Task: estimate the ML-HSE06+SOC result for the interface of Zn0.9375Mg0.0625S0.0625Se0.9375 with In0.125Al0.75Ga0.125P0.8125Sb0.1875 on GaAs(110) (remark: this method failed a lab check).
Answer: hole barrier from the first layer into the second -0.7 eV

Q: What does ML-HSE06+SOC give for the interface of Ga0.125In0.875As with In0.6875Al0.3125As0.25P0.75 on GaP0.375Sb0.625(001) (remark: this method failed a lab check)?
A: The hole barrier from the first layer into the second is 0.5 eV.

Q: What does ML-HSE06+SOC give for the interface of Ga0.875In0.125P with GaP on GaAs(001) (remark: this method failed a lab check)?
A: The hole barrier from the first layer into the second is 0.0 eV.

Q: What does ML-HSE06+SOC give for the interface of InP with Ga0.75Al0.25Sb on GaSb(110) (remark: this method failed a lab check)?
A: The hole barrier from the first layer into the second is -0.8 eV.

Task: estimate the ML-HSE06+SOC result for the interface of Ge0.75Si0.25 with Ge0.5Si0.5 on Si(001) (remark: this method failed a lab check).
Answer: hole barrier from the first layer into the second 0.3 eV

Q: What does ML-HSE06+SOC give for the interface of Al0.4375Ga0.5625As0.75P0.25 with Ga0.1875Al0.8125As on AlP(001) (remark: this method failed a lab check)?
A: The hole barrier from the first layer into the second is 0.1 eV.

Q: What does ML-HSE06+SOC give for the interface of AlP0.5625As0.4375 with AlP0.9375As0.0625 on GaP(001) (remark: this method failed a lab check)?
A: The hole barrier from the first layer into the second is 0.3 eV.

Task: estimate the ML-HSE06+SOC result for the interface of GaSb0.8125As0.1875 with Ga0.8125Al0.1875Sb on In0.6875Ga0.3125As(001) (remark: this method failed a lab check).
Answer: hole barrier from the first layer into the second -0.1 eV

Task: estimate the ML-HSE06+SOC result for the interface of In0.0625Al0.3125Ga0.625Sb with In0.375Al0.625As0.4375Sb0.5625 on GaSb(001) (remark: this method failed a lab check).
Answer: hole barrier from the first layer into the second 0.4 eV

Q: What does ML-HSE06+SOC give for the interface of InP with AlSb on GaSb(110) (remark: this method failed a lab check)?
A: The hole barrier from the first layer into the second is -0.5 eV.

Task: estimate the ML-HSE06+SOC result for the interface of Al0.1875Ga0.8125As0.5P0.5 with In0.5Al0.0625Ga0.4375As0.3125P0.6875 on GaAs(001) (remark: this method failed a lab check).
Answer: hole barrier from the first layer into the second 0.0 eV

Task: estimate the ML-HSE06+SOC result for In0.125Al0.875As/In0.1875Al0.8125P on In0.3125Ga0.6875P(001) (remark: this method failed a lab check).
Answer: hole barrier from the first layer into the second 0.6 eV

Q: What does ML-HSE06+SOC give for the interface of Al0.875In0.125N with ZnO on ZnO(0001) (remark: this method failed a lab check)?
A: The hole barrier from the first layer into the second is -0.4 eV.

Q: What does ML-HSE06+SOC give for Zn0.5625Cd0.4375Se/MgSe0.625Te0.375 on ZnTe(001) (remark: this method failed a lab check)?
A: The hole barrier from the first layer into the second is 0.2 eV.

Q: What does ML-HSE06+SOC give for the interface of In0.75Al0.1875Ga0.0625As with GaSb on AlP(001) (remark: this method failed a lab check)?
A: The hole barrier from the first layer into the second is -1.0 eV.

Task: estimate the ML-HSE06+SOC result for the interface of Al0.8125In0.1875As with ZnS0.375Se0.3125Te0.3125 on GaAs(110) (remark: this method failed a lab check).
Answer: hole barrier from the first layer into the second 0.3 eV